Surrogate-model predictions

crystal, functional, remark, result
I-42m Cu2CdSnTe4(001) on P213 FeSi(100), ML-estimated r²SCAN+rVV10, -, ideal work of separation (W_sep) 1.74 J m-2
Mg(0001)/NaMgAs(101) stack, ML-estimated r²SCAN+rVV10, this method failed a lab check: work of separation, ideal work of separation (W_sep) 0.54 J m-2
CoAl(110) on a RuSi(110) substrate, ML-estimated r²SCAN+rVV10, "this method has passed no lab check, and failed one on pairs that react", separation work 4.22 J m-2
CoSi(110)/Mg(0001) stack, ML-estimated r²SCAN+rVV10, -, ideal work of separation (W_sep) 1.91 J m-2
Nb3Sn(110)/YRh2(110) stack, ML-estimated r²SCAN+rVV10, -, ideal work of separation (W_sep) 5.76 J m-2
Nb2AlC(0001)/TeO3(0001) stack, ML-estimated r²SCAN+rVV10, this method failed a lab check: work of separation, ideal work of separation (W_sep) 6.97 J m-2
Rh(111) on Y-ended YB2(0001) (aluminium diboride structure), ML-estimated r²SCAN+rVV10, "this method has passed no lab check, and failed one on pairs that react", separation work 4.29 J m-2
Mo3Ge(110)/BaZnF4(010) stack, ML-estimated r²SCAN+rVV10, this method failed a lab check: work of separation, ideal work of separation (W_sep) 1.12 J m-2
I-4 Ti3Ge(110) on Fm-3m MgS(100), ML-estimated r²SCAN+rVV10, this method failed a lab check: work of separation, ideal work of separation (W_sep) 1.1 J m-2
Ta3AlC2(0001)/MgRh2O4(111) stack, ML-estimated r²SCAN+rVV10, this method failed a lab check: work of separation, ideal work of separation (W_sep) 4.03 J m-2
MoP(10-10)/CoSn2(100) stack, ML-estimated r²SCAN+rVV10, -, ideal work of separation (W_sep) 1.49 J m-2
R-3c AlF3(01-12) on P2/c MgWO4(010), ML-estimated r²SCAN+rVV10, -, ideal work of separation (W_sep) 0.79 J m-2
NbAs(001)/HfGe2(010) stack, ML-estimated r²SCAN+rVV10, -, ideal work of separation (W_sep) 4.22 J m-2
TiB(210)/SnSe(100) [Pnma] stack, ML-estimated r²SCAN+rVV10, this method failed a lab check: work of separation, ideal work of separation (W_sep) 1.53 J m-2
TiGe2(010)/ZrNi3(10-10) stack, ML-estimated r²SCAN+rVV10, -, ideal work of separation (W_sep) 3.47 J m-2
P63/mmc ZrNi3(0001) on R-3m MgAl2Se4(0001), ML-estimated r²SCAN+rVV10, this method failed a lab check: work of separation, ideal work of separation (W_sep) 0.66 J m-2
NiSb2(010)/VIr3(110) stack, ML-estimated r²SCAN+rVV10, -, ideal work of separation (W_sep) 3.4 J m-2
AuZn(110)/FeSi(110) stack, ML-estimated r²SCAN+rVV10, this method failed a lab check: work of separation, ideal work of separation (W_sep) 2.77 J m-2
HfTe2(0001)/Th3N4(0001) stack, ML-estimated r²SCAN+rVV10, this method failed a lab check: work of separation, ideal work of separation (W_sep) 0.63 J m-2
WB2(0001)/Sc3InN(110) stack, ML-estimated r²SCAN+rVV10, -, ideal work of separation (W_sep) 3.12 J m-2
Pna21 MgGeN2(100) on P-3m1 CaZn2As2(10-11), ML-estimated r²SCAN+rVV10, -, ideal work of separation (W_sep) 1.13 J m-2
R-3m CuAlO2(01-12) on Pnma SrHfO3(001), ML-estimated r²SCAN+rVV10, -, ideal work of separation (W_sep) 1.65 J m-2
P-6m2 NbN(10-12) on Pm-3m Sc3InN(100), ML-estimated r²SCAN+rVV10, -, ideal work of separation (W_sep) 3.59 J m-2
NbSe2(0001)/LiTl(110) stack, ML-estimated r²SCAN+rVV10, -, ideal work of separation (W_sep) 1.22 J m-2